Rough figures, taken from calculations and perturbed at random.

Modelling In0.5625Ga0.4375P0.375Sb0.625/GaSb on GaSb(001) with approximate HSE06 + SOC, one finds that the valence band offset (In0.5625Ga0.4375P0.375Sb0.625 relative to GaSb) is about -0.08 eV.
Modelling migration of the Al_Ga–V_Ga pair in AsGa (q = -3) with approximate r2SCAN, one finds that the ΔE_m for 3D migration is about 1.89 eV.
For the binding energy for Si_Y[+1] + V_Y[0] ⇌ (Si_Y–V_Y)[+1] (positive = bound) of Si on Y's site next to a vacancy of Y in cubic Y2O3 (Ia-3) (remark: the host may rearrange around Si_Y–v_Y(+1)), approximate r2SCAN yields 1.02 eV.
The approximate r2SCAN data give the binding energy for F_C[+1] + N_C[+1] ⇌ (F_C–N_C)[+2] (positive = bound) for fluorine on the carbon site paired with nitrogen on the carbon site in 4H-CSi as -0.16 eV.
According to approximate r2SCAN, the monovacancy formation energy for migration of the In_Pt–V_Pt pair in Pt equals 1.04 eV.
For the C-doped Mo Σ13(510) GB (C_i at site 1 + C_Mo at the tight site), the segregation energy per defect at the approximate HSE06 (Ansatz, on a learned potential's structure, coarse mesh) level of theory is -2.01 eV.
Next is Ga for Si in plane 2 (site 3, with 2 Ge and 2 Si as neighbours) at a contact of amorphous Ti0.50(Si,Ge)0.50 on Si0.5Ge0.5, wide sample 6, where approximate r2SCAN (Ansatz, on VASP's structure) puts the segregation energy relative to the bulk at about -0.51 eV.
[approximate r2SCAN] The solute segregation energy ΔE_seg referenced to a bulk-like site in Si for interstitial oxygen at the interface of silicon grown on (001)-oriented Si0.75Ge0.25 (0.83×10¹⁴ cm⁻²) (remark: the alloy is an ordered stand-in; a nearly equal site gives another shift) is -0.07 eV.
The approximate HSE06 + SOC value of the valence band offset (AlSb relative to InAs0.875Sb0.125) for an AlSb/InAsSb (12.5% Sb) heterostructure on InAs(110) is about 0.18 eV.
